These calculated values have been blurred a little, so none is exact

Compound  Symmetry  Case  Method  Remark  Result
Se2W  P63/mmc  interstitial Mo (Mo_{i}) diffusion, bulk 2H, q=+1, unpaired electrons: 5  approximate HSE06  -  migration barrier in the (0 0 1) plane 0.55 eV
In2O3  Ia-3  interstitial W (W_{i}) diffusion, bixbyite, q=+4  approximate HSE06  In r2SCAN a form with the displaced host atom further from the guest, or the host further rearranged, lies up to 1.2 eV below the lowest compact form; If the spin changes on the way, to 2 unpaired electrons, the barrier in r2SCAN could be as low as 1.58 eV; If the spin changes on the way, to 2 unpaired electrons, the barrier in HSE06 could be as low as 1.50 eV  migration barrier for 3D percolation 1.95 eV
GeO2  P3121  interstitial S (S_{i}) diffusion, α-quartz, q=+2  approximate r2SCAN  -  migration barrier for 3D percolation 1.24 eV
N4Si3  P63/m  interstitial Au (Au_{i}) diffusion, β-phase, q=-1  approximate r2SCAN  -  migration barrier along [0 0 1] 0.2 eV
O2Zr  P42/nmc  interstitial Zn (Zn_{i}) diffusion, tetragonal, q=+2  approximate r2SCAN  r2SCAN's barrier changed by +0.35 eV from the smaller supercell to the larger, so it may not be converged in the cell's size; With this defect the whole of the smaller supercell can distort from the tetragonal structure, and fall in r2SCAN by 0.3 eV; The lowest form's or the saddle's largest moves, in the smaller cell and then in HSE06, add up to over 0.8 Å, so HSE06's value is less sure  migration barrier for 3D percolation 2.62 eV
GaN  P63mc  Mn migration by the interstitial mechanism, wurtzite, charge +2, unpaired electrons: 5  approximate r2SCAN  -  migration barrier in the (0 0 1) plane 0.83 eV
La2O3  P-3m1  interstitial W (W_{i}) diffusion, hexagonal, q=+2  approximate r2SCAN  -  migration barrier in the (0 0 1) plane 1.92 eV
HfO2  P21/c  interstitial Co (Co_{i}) diffusion, monoclinic, q=+2, unpaired electrons: 1  approximate r2SCAN  If the spin changes on the way, to 3 unpaired electrons, the barrier in r2SCAN could be as low as 3.10 eV; If the spin changes on the way, to 3 unpaired electrons, the barrier in HSE06 could be as low as 2.89 eV  migration barrier along [1 0 1] 3.17 eV
Al5O12Y3  Ia-3d  interstitial Ta (Ta_{i}) diffusion, garnet, q=+5  approximate r2SCAN  In r2SCAN a form with the displaced host atom further from the guest, or the host further rearranged, lies up to 0.5 eV below the lowest compact form  migration barrier for 3D percolation 1.98 eV
Ru  P63/mmc  Zr migration by the vacancy mechanism, hcp, on Ru's site, paired with a vacancy of Ru  approximate r2SCAN  -  migration barrier for 3D percolation 2.63 eV
GaSb  F-43m  interstitial Al (Al_{i}) diffusion, zinc-blende, q=+1  approximate r2SCAN  -  migration barrier for 3D percolation 1.39 eV
Al2O3  R-3c  Ag migration by the interstitial mechanism, corundum, charge +2, unpaired electrons: 1  approximate r2SCAN  -  migration barrier for 3D percolation 1.99 eV
CoSi2  Fm-3m  interstitial O (O_{i}) diffusion, fluorite-type  approximate r2SCAN  -  migration barrier for 3D percolation 1.16 eV
InP  F-43m  N migration by the vacancy mechanism, zinc-blende, on P's site, paired with a vacancy of P, charge -1  approximate r2SCAN  -  migration barrier for 3D percolation 1.34 eV
GaP  F-43m  interstitial Mg (Mg_{i}) diffusion, zinc-blende, q=+2  approximate HSE06  -  migration barrier for 3D percolation 0.94 eV
TiSi2  Fddd  Sn migration by the vacancy mechanism, C54, on Ti's site, paired with a vacancy of Ti  approximate r2SCAN  -  migration barrier along [1 0 1] 4.03 eV